crystal & symmetry & theory & remark & result \\
\hline
tetragonal zinc magnesium sulfide Zn$_{4}$MgS$_{5}$ & I$\bar{4}$m2, No. 119 & ML-DFT (r2SCAN) & - & elastic constant (C66) 21.9 GPa \\
tetragonal Ti-Pt-W-Ni compound TiPtWNi & P4mm, No. 99 & ML-DFT (r2SCAN) & - & permittivity at 633 nm (ε1) 8.9 \\
rhombohedral magnesium lanthanum zirconium oxide MgLa$_{2}$ZrO$_{6}$ & R$\bar{3}$, No. 148 & ML-DFT (r2SCAN) & - & hole mass (in the ab plane) 2.41 m_e \\
orthorhombic Y$_{4}$HfTa$_{2}$SnPt & Pmma, No. 51 & ML-DFT (r2SCAN) & - & reflectance (550 nm) 52.2 % \\
BaCaS2 & P63/mmc & ML-DFT (r2SCAN) & - & predicted least direct gap slope with log volume 1.17 eV \\
orthorhombic Ba$_{11}$Li$_{10}$Cu$_{4}$Pt$_{2}$Au & Pmm2, No. 25 & ML-DFT (r2SCAN) & - & interband ε2 (5 eV) 2.52 \\
orthorhombic ErSeF & Pmmn, No. 59 & ML-r²SCAN+rVV10 & 4f levels left out & predicted gap slope with log volume 1.65 eV \\
KAgSnCl6 & P312 & ML-r²SCAN with spin–orbit coupling & - & valence spin splitting 10.40 meV \\